Estimates for ideal, clean interfaces

surrogate r2SCAN+rVV10 gives the cubic ScS(100)/body-centered cubic Ta(110) interface a work of interfacial separation of 2.3 J m-2. surrogate r2SCAN+rVV10 gives the cubic ZrRu(111)/tetragonal WSi₂(110) interface a work of interfacial separation of 4.8 J m-2. surrogate r2SCAN+rVV10 gives Fm-3m Ni(100) on F-43m BeS(110) (remark: this method failed a lab check: work of separation) a work of interfacial separation of 1.7 J m-2. surrogate r2SCAN+rVV10 gives the rutile-type RuO₂(110)/tetragonal AuI(001) interface (remark: this method failed a lab check: work of separation) a work of interfacial separation of 0.4 J m-2.